Estimates, from a fitted model

Columns: ML-estimated heat of formation [eV/atom]; ML-estimated Debye temperature Θ_D [K]; ML-estimated thermal conductivity [W/(m K)]; ML-estimated atomic volume [Å³/atom]; ML-estimated microhardness [GPa]
silane: 0.03 221 6.9 13.79 0.98
Na2PtF4: -2.25 278 1.6 13.72 1.87
Ga2Co: -0.26 411 35 14.31 5.7
As6Pd2S13Pt2: -0.31 204 3.7 21.3 1.28
K2HfO3: -2.83 316 2.4 17.56 3.14
Ca2H2O5Pt: -1.94 373 3.7 11.01 4.89
EuGaRh2: -0.72 233 14 17.54 4.15
Ba2Te: -1.39 152 3.6 43.1 0.94
Zr6V23: -0.06 272 13 15.80 4.45
dysprosium(III) selenide: -2.10 235 1.5 25.4 2.87
NaH3MoO5: -1.59 329 1.9 11.93 1.72
CaCl2O6: -0.84 292 2.2 14.90 1.55
Cr2Se9: -0.32 177 2.0 24.0 1.34
FeAg2SnSe4: -0.31 179 0.72 25.8 1.53
Sc8Ni: -0.20 334 4.2 22.8 1.79
NdSi3ClO7: -3.23 451 2.3 14.34 6.4
Ba2GeI4Cl2: -1.70 142 0.35 37.5 0.87
Cr3As: -0.25 430 6.4 12.91 8.5
LiCeS2: -2.15 321 2.0 21.6 2.69
Rh2FeGe: -0.41 331 28 13.46 4.98
Yb3BO6: -3.55 408 4.1 12.10 10.4
Hf3ZrS8: -1.76 238 4.8 22.4 2.71
nickel trichloride: -0.82 244 2.6 20.8 1.78
Tm2Mo5O13: -2.58 467 4.0 11.90 9.0